Source of all values: a machine-learned model estimating the named method's output, not calculations or measurements. Some random noise has been added.

Density functional theory with ML-estimated r2SCAN puts the relaxed separation work (lower of the values for leaving the impurity on the film or on the substrate) for the CuAu(101)-on-Co2Si-type Ni2Si(210) interface carrying an amount of P equivalent to 0.56 ML (remark: not checked against measurements) at 1.3 J/m².
The entry for W(110) on HfO2(210) (polar orthorhombic hafnia structure) with Si at 1/2 monolayer coverage where the two meet (remark: this method failed a lab check: a work of adhesion's change between two substrates) records the ML-estimated r2SCAN+rVV10 relaxed interfacial work of separation as about 1.52 J/m2.
We consider NiSi2(110) (fluorite structure) coated with Au(111), with 1/3 ML of Ti at the boundary (remark: not checked against measurements), for which the ML-estimated r2SCAN relaxed separation energy per unit area is 2.05 J/m².
In ML-estimated r2SCAN+rVV10, the separation energy per unit area (after relaxation, impurity kept on the side that minimizes the energy) associated with Ag(111) bonded to TiSi2(001) (C49 structure) with F at a dose of 4.9e14 cm^-2 in between (remark: this method has passed no lab check, and failed one on pairs that react) is about 0.8 J/m2.
We consider Ir(111) on rock salt-type TaN(001) with Cl at 12.5 atoms per nm² trapped beneath the film (remark: not checked against measurements), for which the ML-estimated r2SCAN work of separation after relaxation is 0.4 J/m2.
Next is the In(101)/VN(001) (rock salt structure) junction incorporating 2.2e14 B atoms per square centimetre (remark: this method has passed no lab check, and failed one on pairs that react), where ML-estimated r2SCAN+rVV10 puts the work of separation (relaxed separated slabs minus the joined interface, per unit area, with the impurity on its preferred side) at 1.49 J/m2.
The ML-estimated r2SCAN result for the relaxed separation work (lower of the values for leaving the impurity on the film or on the substrate) of the AgMg(110)/MoB2(10-14) (rhombohedral MoB2 structure) interface with 8.6 Cl atoms per square nanometre (remark: not checked against measurements) is 0.23 J/m².
System: the Pd(111)/tungsten carbide-type MoC(10-10) interface with 3.7 atoms of C per square nanometre (remark: not checked against measurements); functional: ML-estimated r2SCAN; work of separation after relaxation: 2.9 J/m2.
Next is Ni(001) deposited over 3.1 atoms of O per square nanometre on Pd-ended delafossite-type PdCoO2(0001) (remark: this method has passed no lab check, and failed one on pairs that react), where ML-estimated r2SCAN+rVV10 puts the relaxed separation work (lower of the values for leaving the impurity on the film or on the substrate) at 3.92 J/m².
Density functional theory with ML-estimated r2SCAN+rVV10 puts the relaxed work of adhesion for Mg(0001) in contact with V-ended V3Si(001) (A15 structure) across an interface containing Si at a dose of 6.4e14 cm^-2 (remark: this method has passed no lab check, and failed one on pairs that react) at 2.0 J/m².
ML-estimated r2SCAN+rVV10 predicts the work of separation (relaxed, with the impurity staying on whichever surface gives the lower energy) for the Tl(0001)/Mo2C(110) (ζ-Fe2N structure) stack with a sheet density of 4.2e14 Cl atoms per cm² between the layers (remark: this method has passed no lab check, and failed one on pairs that react) to be 0.69 J/m2.
For Mg(0001) on Sc2O3(110) (bixbyite structure) with O at a dose of 1.1e15 cm^-2 between them (remark: this method failed a lab check: a work of adhesion's change between two substrates), the relaxed adhesion energy (work per area to split the interface, minimized over which surface keeps the impurity) at the ML-estimated r2SCAN+rVV10 level of theory is 1.51 J/m².
Property: work of separation (relaxed, with the impurity staying on whichever surface gives the lower energy); system: Pb(001) in contact with anti-rutile-type Ti2N(111) across an interface containing 1.25 ML of O (remark: this method has passed no lab check, and failed one on pairs that react); ML-estimated r2SCAN+rVV10 value: 0.56 J/m².
